- monolayer PtSe2 in contact with TiSe2: ML-r2SCAN+rVV10 unrelaxed work of separation 0.28 J/m²
- monolayer SnS in contact with Zr(0001): ML-r2SCAN+rVV10 unrelaxed work of separation 4.71 J/m²